Surrogate-model predictions

trigonal Ti$_{2}$O (10$\bar{1}$0) on orthorhombic KAs (001) by ML-estimated r2SCAN+rVV10 (remark: this method failed a lab check: work of separation) → work of separation 2.07 J/m²
cubic MgAl$_{2}$O$_{4}$ (110) on cubic SrTiO$_{3}$ (100) by ML-estimated r2SCAN+rVV10 → work of separation 1.65 J/m²
V(110) on LiGaO2(100) (β-NaFeO2 structure) by ML-estimated r2SCAN+rVV10 (remark: this method failed a lab check: a work of adhesion's change between two substrates) → work of separation 2.8 J/m²
hexagonal Nb$_{3}$Se$_{4}$ (10$\bar{1}$0) on ferroelectric orthorhombic HfO$_{2}$ (110) by ML-estimated r2SCAN+rVV10 (remark: this method failed a lab check: work of separation) → work of separation 1.66 J/m²
Pm-3m Ti3AlN(111) on Pm-3m FeNi3(111) by ML-estimated r2SCAN+rVV10 → work of separation 4.85 J/m²
cubic Ca (100) on P-Ti$_{3}$AlC (100) by ML-estimated r2SCAN+rVV10 → work of separation 1.55 J/m²
hexagonal MnSb (10$\bar{1}$1) on tetragonal MoSi$_{2}$ (101) by ML-estimated r2SCAN+rVV10 → work of separation 2.32 J/m²
cubic TiRu (111) on hexagonal Si$_{3}$N$_{4}$ (10$\bar{1}$0) by ML-estimated r2SCAN+rVV10 (remark: this method failed a lab check: work of separation) → work of separation 3.46 J/m²
tetragonal Co$_{2}$B (101) on bct In (101) by ML-estimated r2SCAN+rVV10 → work of separation 2.46 J/m²
hexagonal Hf (0001) on tetragonal BaWO$_{4}$ (001) by ML-estimated r2SCAN+rVV10 (remark: this method failed a lab check: work of separation) → work of separation 2.19 J/m²
R-3m CsICl2(01-12) on P-1 Nb2Se9(010) by ML-estimated r2SCAN+rVV10 → work of separation 0.32 J/m²
hexagonal close-packed Os (10$\bar{1}$1) on cubic LaNi$_{2}$ (110) by ML-estimated r2SCAN+rVV10 → work of separation 4.32 J/m²
NaCl-type HgPo (100) on orthorhombic IrGe (011) by ML-estimated r2SCAN+rVV10 → work of separation 1.37 J/m²
L12 ScRh$_{3}$ (110) on pyrochlore-type La$_{2}$Zr$_{2}$O$_{7}$ (110) by ML-estimated r2SCAN+rVV10 (remark: this method failed a lab check: work of separation) → work of separation 1.43 J/m²
ε-Ni$_{3}$N (11$\bar{2}$1) on TiSi$_{2}$ (001) (Fddd) by ML-estimated r2SCAN+rVV10 → work of separation 4.22 J/m²
B1 HoS (100) on orthorhombic LaGaO$_{3}$ (100) by ML-estimated r2SCAN+rVV10 (remark: this method failed a lab check: work of separation) → work of separation 1.48 J/m²
cubic Nb$_{3}$Ge (111) on rhombohedral Sb$_{2}$TeSe$_{2}$ (0001) by ML-estimated r2SCAN+rVV10 (remark: this method failed a lab check: work of separation) → work of separation 2.51 J/m²
delafossite PtCoO$_{2}$ (01$\bar{1}$2) on monoclinic Ta$_{2}$Se$_{3}$ (10$\bar{1}$) by ML-estimated r2SCAN+rVV10 → work of separation 0.68 J/m²
zircon-structured ScPO$_{4}$ (100) with an Al (001) overlayer by ML-estimated r2SCAN+rVV10 (remark: this method failed a lab check: a work of adhesion's change between two substrates) → work of separation 0.58 J/m²
monoclinic Pd$_{7}$Se$_{2}$ (10$\bar{1}$) on bcc Cr (100) by ML-estimated r2SCAN+rVV10 → work of separation 3.4 J/m²
rhombohedral Pt$_{2}$Te$_{3}$ (0001) on cubic FeNi$_{3}$ (100) by ML-estimated r2SCAN+rVV10 → work of separation 1.92 J/m²
orthorhombic Ti$_{3}$B$_{4}$ (001) on orthorhombic Si$_{2}$N$_{2}$O (110) by ML-estimated r2SCAN+rVV10 (remark: this method failed a lab check: work of separation) → work of separation 2.57 J/m²
Mn5Si3-type Ti$_{5}$Si$_{3}$ (10$\bar{1}$0) on anti-ThCr2Si2-type La$_{2}$BiO$_{2}$ (101) by ML-estimated r2SCAN+rVV10 → work of separation 2.3 J/m²
tetragonal Zr$_{2}$Si (211) on tetragonal NbPd$_{3}$ (101) by ML-estimated r2SCAN+rVV10 → work of separation 3.89 J/m²